Pt(001) on Mo2N(101) (anti-anatase structure) by ML-r²SCAN+rVV10 (remark: this method failed a lab check) -> W_sep 4.1 J m⁻²
NiAl(110)/BaO(110) (rock salt type) by ML-r²SCAN+rVV10 (remark: this method failed a lab check) -> W_sep 1.4 J m⁻²
CoAl(110)/TiO₂(101) (anatase structure) by ML-r²SCAN+rVV10 (remark: this method failed a lab check) -> W_sep 1.1 J m⁻²
Sb(0001)/CoSi₂(110) (fluorite type) by ML-r²SCAN+rVV10 (remark: this method failed a lab check) -> W_sep 1.2 J m⁻²
Na(110)/Ta-terminated TaB₂(0001) (aluminium diboride type) by ML-r²SCAN+rVV10 (remark: this method failed a lab check) -> W_sep 1.5 J m⁻²
Rh(111)/ZrO₂(111) (baddeleyite structure) by ML-r²SCAN+rVV10 (remark: this method failed a lab check) -> W_sep 1.5 J m⁻²
Ta(110)/TaN-terminated Ta₂N(112̄1) (ε-Fe2N type) by ML-r²SCAN+rVV10 (remark: this method failed a lab check) -> W_sep 4.5 J m⁻²
RuAl(110)/LiNbO₃(112̄0) (lithium niobate type) by ML-r²SCAN+rVV10 (remark: this method failed a lab check) -> W_sep 1.5 J m⁻²
Na(110) on MgAl2O4(001) (spinel structure) by ML-r²SCAN+rVV10 (remark: this method failed a lab check) -> W_sep 0.4 J m⁻²
Re(0001)/RuO₂(101) (rutile type) by ML-r²SCAN+rVV10 (remark: this method failed a lab check) -> W_sep 3.4 J m⁻²
Ni(111)/ZrC(001) (rock salt type) by ML-r²SCAN+rVV10 (remark: this method failed a lab check) -> W_sep 3.2 J m⁻²
Cu₃Au(111)/Mg₂SiO₄(100) (olivine type) by ML-r²SCAN+rVV10 (remark: this method failed a lab check) -> W_sep 0.9 J m⁻²